Crystal  Symmetry  Functional  Unscreened plasma energy of free electrons [eV]
MnV<sub>2</sub>S<sub>6</sub>  C2/m  ML-r2SCAN+rVV10  1.68
La<sub>9</sub>SiPt<sub>4</sub>Rh<sub>6</sub>  C2/c  ML-r2SCAN  2.23
Co4SiP3  Pm  ML-r2SCAN  3.25
BaGeCuAl  R3m  ML-r2SCAN  3.65
AuCu3-type GdSn<sub>3</sub>  -  ML-r2SCAN  6.65
RuIr<sub>2</sub>Si<sub>2</sub>  P-3m1  ML-r2SCAN  6.47
Mo2RhPd5  Amm2  ML-r2SCAN  3.68
BaHf<sub>2</sub>MnAsP<sub>3</sub>  Cmcm  ML-r2SCAN  2.10
BaAg<sub>3</sub>Ga  Pa-3  ML-r2SCAN  2.10
Rh<sub>4</sub>Co<sub>2</sub>InGa  P4/mmm  ML-r2SCAN  4.41
ScZr3Mo8  P321  ML-r2SCAN  4.22
SrPtZn<sub>11</sub>  C2/m  ML-r2SCAN  5.41
CaZr<sub>8</sub>Zn<sub>2</sub>  P-6  ML-r2SCAN  1.97
Sr<sub>2</sub>Al<sub>7</sub>Zn  P-4m2  ML-r2SCAN  4.13
Ca5Pd6In  Immm  ML-r2SCAN  4.45
Sc<sub>2</sub>BeAl<sub>3</sub>Si<sub>10</sub>  P2<sub>1</sub>/m  ML-r2SCAN  3.11
Nb<sub>6</sub>WV<sub>5</sub>  P6<sub>3</sub>/mmc  ML-r2SCAN  2.49
La6Y6Ga9Pt19  R3m  ML-r2SCAN+rVV10  2.50
Zr<sub>5</sub>AlSb<sub>2</sub>  I4/mcm  ML-r2SCAN  2.58
La2PdCu4Ge3  P-4m2  ML-r2SCAN  3.88
Sc<sub>2</sub>RhSi<sub>2</sub>  C2/m  ML-r2SCAN  2.62
Au<sub>6</sub>Si  I4/mmm  ML-r2SCAN  5.95
NdGe2Rh3  P6/mmm  ML-r2SCAN  4.89
Ca<sub>4</sub>NbFe<sub>2</sub>Ni<sub>12</sub>Sn<sub>2</sub>  P3m1  ML-r2SCAN  2.18